Estimates, from a fitted model

Columns: ML-estimated formation enthalpy per atom [eV atom⁻¹]; ML-estimated modulus of compression [GPa]; ML-estimated highest zone-centre phonon frequency [cm⁻¹]
FeBi is 0.14, 58, 199
Lu₂W is 0.05, 86, 154
EuGeRh is -0.83, 87, 246
Nb₂Zn [I4/mcm, tetragonal] is -0.08, 165, 269
HfSi₃ [I4/mmm, tetragonal] is -0.43, 130, 401
Ni5Sb3 is -0.28, 132, 267
Co₀.₅₃V₂.₄₇O₄ is -2.40, 183, 670
CeBr₂ is -2.07, 20.9, 180